Predictions of a model fitted to DFT for real and hypothetical materials (not first-principles results)

Calculations on melt-quenched amorphous GeS (atomic ratio Ge:S = 13:87) with an ML model of a learned potential yield a specific mass of 2.15 g cm⁻³.

With an ML model of a learned potential, we obtain for amorphous Ge14Se59Si27 a specific mass of 3.38 g cm⁻³.

Calculations on melt-quenched amorphous GeSiTeS (atomic ratio Ge:Si:Te:S = 12:7:74:7) with an ML model of a learned potential yield a specific mass of 5.03 g cm⁻³.

With an ML model of a learned potential, we obtain for melt-quenched amorphous Ti–Si–O–N (17.5 at.% Ti, 16.8 at.% Si, 59.8 at.% O and 5.9 at.% N) a specific mass of 3.12 g cm⁻³.

Calculations on amorphous As32Ga9Ge12Te21S26 with an ML model of a learned potential yield a specific mass of 4.36 g cm⁻³.

Calculations on melt-quenched amorphous GaSbTeSe (atomic ratio Ga:Sb:Te:Se = 20:26:43:11) with an ML model of a learned potential yield a specific mass of 5.53 g cm⁻³.

Calculations on melt-quenched amorphous GeAsSeS (atomic ratio Ge:As:Se:S = 16:20:16:48) with an ML model of a learned potential yield a specific mass of 3.05 g cm⁻³.

Calculations on melt-quenched amorphous Sc19.8Si13.4La4.1O62.7 with an ML model of a learned potential yield a specific mass of 3.66 g cm⁻³.

Calculations on melt-quenched amorphous Y18.1Al17.7Ge3.5O60.7 with an ML model of a learned potential yield a specific mass of 4.15 g cm⁻³.

Calculations on amorphous Al40Si23Sc22Mg15 oxide with an ML model of a learned potential yield a specific mass of 2.95 g cm⁻³.

With an ML model of a learned potential, we obtain for melt-quenched amorphous Ge25.4Sr11.9O62.7 a specific mass of 3.90 g cm⁻³.

Calculations on melt-quenched amorphous GeAsSbSe (atomic ratio Ge:As:Sb:Se = 16:4:18:62) with an ML model of a learned potential yield a specific mass of 4.53 g cm⁻³.

Calculations on melt-quenched amorphous Ga–Sc–O–N (39.8 at.% Ga, 1.7 at.% Sc, 51.6 at.% O and 7 at.% N) with an ML model of a learned potential yield a specific mass of 4.31 g cm⁻³.

With an ML model of a learned potential, we obtain for melt-quenched amorphous SeS (atomic ratio Se:S = 84:16) a specific mass of 3.75 g cm⁻³.

With an ML model of a learned potential, we obtain for melt-quenched amorphous Ti21.7Si11.7O66.7 a specific mass of 3.34 g cm⁻³.

Calculations on melt-quenched amorphous Te28.2Sc6.2O65.6 with an ML model of a learned potential yield a specific mass of 4.54 g cm⁻³.

With an ML model of a learned potential, we obtain for amorphous As80Sc15La5 oxynitride with 23% N a specific mass of 4.19 g cm⁻³.

With an ML model of a learned potential, we obtain for amorphous Ga34S35Te31 a specific mass of 4.35 g cm⁻³.

With an ML model of a learned potential, we obtain for amorphous La46Ta39Si15 oxide a specific mass of 6.09 g cm⁻³.

Calculations on melt-quenched amorphous GaGeSi (atomic ratio Ga:Ge:Si = 56:35:9) with an ML model of a learned potential yield a specific mass of 4.72 g cm⁻³.

With an ML model of a learned potential, we obtain for melt-quenched amorphous GeAsSe (atomic ratio Ge:As:Se = 6:18:76) a specific mass of 4.13 g cm⁻³.

Calculations on melt-quenched amorphous Ge21.1Al14.7O64.2 with an ML model of a learned potential yield a specific mass of 3.27 g cm⁻³.

With an ML model of a learned potential, we obtain for melt-quenched amorphous Si–La–Al–O–N (25.2 at.% Si, 8.6 at.% La, 3.8 at.% Al, 49.3 at.% O and 13.1 at.% N) a specific mass of 3.58 g cm⁻³.

Calculations on amorphous Ta62Al38 oxide with an ML model of a learned potential yield a specific mass of 5.70 g cm⁻³.